Provenance: each value below was estimated by a machine-learned model emulating the named method, and none was calculated or measured. Some random noise has been added.

The short answer is that the estimated HSE06 hybrid DFT pairing energy (energy cost of separating the pair) for neutral pair from neutral constituents for a Ni_Si-N_Si pair in zinc-blende SiGe (compositionally ordered alloy) is 1.3 eV.
For a system consisting of In(101)/Al-ended 211 MAX-structured Ta2AlC(0001) with B at 12.3 atoms per nm² between film and substrate (remark: not checked against measurements), the estimated r2SCAN meta-GGA relaxed work of separation (cost per unit area of detaching the film, with the impurity on the more favourable face) is about 0.7 J m⁻².
For a system consisting of substitutional Se on the Si site at the interface of Hf0.9Si0.1O1.45N0.36 on SiGe(001) (remark: an idealized interface; a learned potential made the glass), the estimated r2SCAN meta-GGA segregation energy (minimum dopant energy over interface sites minus its energy within the semiconductor) is -0.93 eV.
The segregation energy (minimum dopant energy over interface sites minus its energy within the semiconductor) obtained with estimated r2SCAN meta-GGA for a substitutional Te atom at the interface that Si(110) forms with NiB (remark: an idealized interface) is -2.1 eV.
Within the estimated HSE06 hybrid DFT approximation, the binding energy Eb (energy released on pairing) for neutral defects for a Ta dopant on a Ga site complexed with a vacancy on the O sublattice in indium gallium zinc oxide (InGaZnO4) (P2/m, no. 10, ordered alloy) takes the value -0.2 eV.
The estimated r2SCAN+rVV10 relaxed interfacial work of separation for Co-ended FeSi-structured CoSi(111) covered first with an amount of Al equivalent to 0.86 ML and then with Sn(100) (remark: this method has passed no lab check, and failed one on pairs that react) is 1.4 J m⁻².
